Estimated by a model fitted to DFT

According to ML-estimated hybrid DFT (HSE06), a complex of a Se substitutional on O and a Ta substitutional on Hf in ferroelectric orthorhombic hafnium dioxide has a binding energy E_b (Fermi level at the host's own trapped hole's level, energy released on pairing) of -0.98 eV.